Estimated by a model fitted to DFT

When PtTe (0001) (R-3m) on top of Mo$_3$Si (100) (Pm-3n) is calculated with estimated r2SCAN+rVV10, the work of separation W$_{sep}$ is 2.3 J/m2. We ran estimated r2SCAN+rVV10 on Mn$_3$Ga (001) (I4/mmm) on top of Rh$_2$P (100) (Fm-3m) and found that its work of separation W$_{sep}$ is 5.3 J/m2. When P-4m2 AlInAs2(100) [zincblende (110)] on P-4m2 AlInP2(100) [zincblende (110)] is calculated with estimated r2SCAN+rVV10, the work of separation W$_{sep}$ is 2.1 J/m2. When Pnma Ru2Si(100) on P63/mmc ScTe(10-10) is calculated with estimated r2SCAN+rVV10, the work of separation W$_{sep}$ is 2.2 J/m2. We ran estimated r2SCAN+rVV10 on SmRh (110) (Pm-3m) on top of MgNb$_2$O$_6$ (010) (Pbcn) (remark: this method failed a lab check: work of separation) and found that its work of separation W$_{sep}$ is 2 J/m2. We ran estimated r2SCAN+rVV10 on Na (110) (Im-3m) on top of 4H SiC (11-20) (remark: this method failed a lab check: work of separation) and found that its work of separation W$_{sep}$ is 1.2 J/m2. We ran estimated r2SCAN+rVV10 on Ni(001) on Pd2Si(11−21) (Fe2P structure) (remark: this method has passed no lab check, and failed one on pairs that react) and found that its work of separation W$_{sep}$ is 4 J/m2. We ran estimated r2SCAN+rVV10 on V$_2$AlC (0001) (P6$_3$/mmc) on top of Pt$_3$Si (10-1) (C2/m) and found that its work of separation W$_{sep}$ is 4.7 J/m2. When Fddd TiGe2(010) on Pmmn Cu3Al(001) is calculated with estimated r2SCAN+rVV10, the work of separation W$_{sep}$ is 2.3 J/m2. When Sc$_5$Si$_3$ (10-10) (P6$_3$/mcm) on top of CaSnF$_6$ (01-12) (R-3) is calculated with estimated r2SCAN+rVV10 (remark: this method failed a lab check: work of separation), the work of separation W$_{sep}$ is 4.2 J/m2. We ran estimated r2SCAN+rVV10 on YRh$_2$ (111) (Fd-3m) on top of ZrTe$_2$ (0001) (P-3m1) and found that its work of separation W$_{sep}$ is 1.7 J/m2. We ran estimated r2SCAN+rVV10 on AgMg (110) bonded to C-terminated antiperovskite-type Ti$_3$AlC (001) (remark: this method has passed no lab check, and failed one on pairs that react) and found that its work of separation W$_{sep}$ is 2 J/m2.